Machine-learning estimates, not calculations

compound	space group	system	functional	remark	result
m-HfO₂	-	Ti-B pair (Ti_Hf–B_Hf)	estimated HSE06	shallow levels aren't counted	(2-/3-) thermodynamic transition level above the valence band edge 5.24 eV
low quartz (SiO₂)	-	Sr-N pair (Sr_Si–N_O)	ML-HSE06	shallow levels aren't counted	(2+/+) thermodynamic transition level above the valence band edge 1.37 eV
ordered Hf₀.₅Zr₀.₅O₂	Pc	Si-Cd pair (Si_Hf–Cd_Zr), ordered alloy phase	ML-estimated HSE06	shallow levels aren't counted	(2-/4-) thermodynamic transition level above the valence band edge 5.3 eV
diamond-cubic Ge	Fd-3m	F on Ge's site next to Pd on Ge's site	ML-estimated HSE06	shallow levels aren't counted	(+/0) thermodynamic transition level above the valence band edge 0.44 eV
Si-I	-	Li-Nb pair (Liᵢ–Nb_Si)	ML-HSE06	shallow levels aren't counted	(+/0) thermodynamic transition level above the valence band edge 1.03 eV
diamond (C)	-	Ga-Au pair (Ga_C–Au_C)	estimated HSE06	shallow levels aren't counted	(-/2-) thermodynamic transition level above the valence band edge 3.43 eV
wurtzite BeO	-	Zn-N pair (Zn_Be–N_O)	ML-estimated HSE06	shallow levels aren't counted	(3+/2+) thermodynamic transition level above the valence band edge 0.27 eV
baddeleyite (ZrO₂)	-	O-Sn pair (Oᵢ–Sn_Zr)	ML-predicted HSE06	shallow levels aren't counted	(2-/4-) thermodynamic transition level above the valence band edge 4.33 eV
sapphire (Al₂O₃)	-	K-Ag pair (K_Al–Ag_Al)	ML-estimated HSE06	shallow levels aren't counted	(2+/+) thermodynamic transition level above the valence band edge 0.28 eV
wurtzite GaN	-	Co-Ga pair (Coᵢ–Ga_N)	estimated HSE06	shallow levels aren't counted	(3+/2+) thermodynamic transition level above the valence band edge 0.93 eV
4H-SiC	P6₃mc	F-Al pair (F_Si–Al_Si)	estimated HSE06	shallow levels aren't counted	(+/0) thermodynamic transition level above the valence band edge 1.03 eV
2H-MoS₂	P6₃/mmc	P-F pair (P_Mo–F_S)	ML-estimated HSE06	shallow levels aren't counted	(0/-) thermodynamic transition level above the valence band edge 1.15 eV
2H-WSe₂	-	Cl-F pair (Clᵢ–F_Se)	ML-estimated HSE06	shallow levels aren't counted	(2+/+) thermodynamic transition level above the valence band edge 0.33 eV
w-AlN	-	O-Hf pair (Oᵢ–Hf_Al)	surrogate HSE06	shallow levels aren't counted	(+/-) thermodynamic transition level above the valence band edge 2.43 eV
tetragonal rutile SnO₂	-	Mg-Ga pair (Mg_Sn–Ga_Sn)	ML-estimated HSE06	shallow levels aren't counted	(0/-) thermodynamic transition level above the valence band edge 1.02 eV
2H-WS₂	P6₃/mmc	Se-Al pair (Se_S–Al_W)	surrogate HSE06	shallow levels aren't counted	(-/2-) thermodynamic transition level above the valence band edge 0.56 eV
cubic Sc₂O₃	Ia-3	scandium divacancy (Vac_Sc–Vac_Sc)	ML-estimated HSE06	shallow levels aren't counted	(3-/4-) thermodynamic transition level above the valence band edge 2.71 eV
α-CaF₂	-	Sb-B pair (Sb_Ca–B_Ca)	ML-predicted HSE06	shallow levels aren't counted	(3+/2+) thermodynamic transition level above the valence band edge 0.42 eV
rutile GeO₂	P4₂/mnm	Te-Hf pair (Te_O–Hf_Ge)	ML-estimated HSE06	shallow levels aren't counted	(6+/4+) thermodynamic transition level above the valence band edge 0.09 eV
cubic GaP	-	vacancy-La pair (Vac_P–La_Ga)	ML-HSE06	shallow levels aren't counted	(2-/3-) thermodynamic transition level above the valence band edge 2.14 eV
beta-Ga₂O₃	-	Y-N pair (Y_Ga–N_O)	surrogate HSE06	shallow levels aren't counted	(0/-) thermodynamic transition level above the valence band edge 2.39 eV
ZnGaInO₄	P2/m	P-Ge pair (P_Zn–Ge_Ga), ordered alloy phase	ML-estimated HSE06	shallow levels aren't counted	(4+/2+) thermodynamic transition level above the valence band edge 1.99 eV
rhombohedral perovskite AlLaO₃	-	Li-In pair (Li_Al–In_La)	ML-HSE06	shallow levels aren't counted	(+/0) thermodynamic transition level above the valence band edge 0.56 eV
wurtzite ZnO	P6₃mc	S-Ga pair (S_O–Ga_O)	surrogate HSE06	shallow levels aren't counted	(+/-) thermodynamic transition level above the valence band edge 1.88 eV